# Surrogate-model predictions for known or invented materials

When GaGe8As (space group Imm2) is calculated with ML-r²SCAN and r²SCAN+rVV10, the high-frequency dielectric constant is 15.